crystal	space group	case	theory	remark	result
HTaO3	Pnma, #62	-	ML-DFT-r2SCAN	-	electron DOS mass mde 1.74 m₀
Ba4Nb2TeO12	R3m, #160	Mo_Nb, in the growth that favours it most	ML-r²SCAN with HSE06 band edges	further charges may be stable	E_form at the VBM (q = 0) 0.25 eV
UCrGe	P3221	-	ML-DFT-r2SCAN	-	E(lowest non-FM order) − E(FM) -184 meV per magnetic atom
IrNi	P4/nmm, #129	-	ML-DFT-r2SCAN	-	net magnetic moment μ 0.002 Bohr magnetons per atom